At the ML-DFT-r2SCAN level, the interchange of one Ti atom and one In atom in BiInTi2 (P6_3/mmc, no. 194) (charge: 0) shows an antisite pair formation energy (nearby sites) of 1.76 eV.
According to ML-r²SCAN+rVV10, lead sulfide (100)/calcium telluride (100) (remark: this method failed a lab check) has a work of separation (WoS) of 0.57 J m⁻².
At the ML-HSE06 with spin–orbit coupling level, the In0.625Ga0.375As0.5625P0.4375/Al0.9375Ga0.0625As heterojunction grown on Zn0.625Cd0.375Se(001) (remark: this method failed a lab check) shows a valence-band offset (In0.625Ga0.375As0.5625P0.4375 minus Al0.9375Ga0.0625As) of 0.28 eV.
According to ML-r²SCAN+rVV10, two-layer AlGeTe (remark: this method failed a lab check) has a reversible work of separation per unit interface area of 0.241 J m⁻².
According to ML-DFT-r2SCAN, Zr3RbAs6IO24 (Cm, no. 8) has a static dielectric constant κ of 11.2.
At the ML-DFT-PBEsol level, Cu5Y (P6/mmm, no. 191) shows a bulk modulus B of 128 GPa.
According to ML-r²SCAN+rVV10, melt-quenched amorphous O-As-Ga (31 at.% As and 30 at.% Ga, balance O) (remark: a learned potential made the glass) has a modulus of elasticity of 68 GPa.
According to ML-DFT-PBEsol, the (331) surface of HfZrIrCu (F-43m) has a vacuum work function of 3.78 eV.
According to ML-DFT-PBEsol, Y6C3Te (P21/m) has a ρ(300 K) of 136 uOhm cm.
At the ML-r²SCAN+rVV10 level, melt-quenched amorphous Te-As-Ge (32 at.% As and 31 at.% Ge, balance Te) (remark: a learned potential made the glass) shows a formation energy per atom of 0.09 eV/atom.
At the ML-r²SCAN+U+rVV10 level, CsCaFeCl3F3 (P-3m1) shows an electron effective mass m* of 34 mₑ.
At the ML-DFT-r2SCAN level, largely disordered SrTi on amorphous HfO2 (remark: a learned potential made the glass; this method failed a lab check) shows a gate electrode EWF of 3.31 eV.
According to ML-r²SCAN+rVV10, zinc silicon arsenide (110)/NbAu2 (11-20) (remark: this method failed a lab check) has a work of separation (WoS) of 2.14 J m⁻².
According to ML-r²SCAN with HSE06 band edges, Be on B's site in BaAl2O(BO3)2 (R32) (remark: further charges may be stable) has a (0/-1) defect level above the top of the valence band of 2.08 eV.
At the ML model of a dielectric-dependent hybrid with spin–orbit coupling level, BaSn0.5Ti0.5O3/Ba0.5Sr0.5HfO3 on BaTiO3(001) (remark: this method failed a lab check) shows a conduction-band offset (Ba0.5Sr0.5HfO3 minus BaSn0.5Ti0.5O3) of 0.92 eV.
According to ML-r²SCAN+rVV10, Cs3Te2Br5Cl2 (I4/mmm, no. 139) has a predicted band gap of 1.13 eV.